Machine-learning estimates, not calculations

[surrogate r2SCAN+rVV10] tetragonal TiAl(001) on an orthorhombic OsP2(101) substrate (remark: this method failed a lab check: work of separation): work of separation = 4.76 J/m²
[surrogate r2SCAN+rVV10] rhombohedral Cs2O(10-14) on a tetragonal MnO2(100) substrate: work of separation = 0.93 J/m²